ML estimates for known or invented materials.

[ML-r²SCAN+rVV10 with HSE06 band edges] YSe (100)/Ba₂ZrO₄ (001) (remark: this method failed a lab check): electron barrier height = 0.1 eV